Machine-learning estimates, not calculations

At the ML-predicted DFT (r2SCAN) level, migration of the Te_O–Vac_O pair in α-quartz silica (P3221) (charge state 0) shows a migration barrier of 4.89 eV.